Throughout this document, values are a machine-learned model's estimates of what the named functional would produce, not calculations or measurements. Some random noise has been added.

Within estimated HSE06, the binding energy (positive if they attract) (between neutral defects) for Re on Zr's site next to interstitial Pd in monoclinic ZrO2 (P21/c) comes to 3.7 eV.
The estimated HSE06 binding energy (positive if they attract) (between neutral defects) for the C–N complex (C_i–N_i) in cubic CaF2 is 5.91 eV.
The binding energy of the complex (positive if bound) for neutral pair from neutral constituents for interstitial Fe next to interstitial Sc in α-quartz SiO2 (P3221), according to estimated HSE06, is about 1.1 eV.
The estimated HSE06 value of the binding energy for neutral defects (isolated defects minus complex) for a Cu–W defect pair (Cu_i–W_Cd) in zinc blende cadmium(II) telluride is about 0.7 eV.
Checked the estimated HSE06 binding energy E<sub>b</sub> (neutral defects, > 0 is attractive) for the Co<sub>In</sub>–Cd<sub>In</sub> complex in bixbyite indium sesquioxide (Ia-3) and got 0.5 eV.
Our estimated HSE06 estimate of the association energy (neutral defects, energy cost of separating the pair) for Al on Hf's site next to interstitial Au in HfZrO4 (Pc, an ordered alloy) is about 2.46 eV.
The predicted pair binding energy for neutral pair from neutral constituents (positive = bound) for a pair made of B substituting for Ti and La substituting for Ti in rutile (titanium dioxide), using estimated HSE06, is 1.19 eV.
With estimated HSE06, the E_bind for neutral defects (positive means attraction) for an In–Te defect pair (In_Be–Te_O) in wurtzite BeO (P63mc) is -0.9 eV.
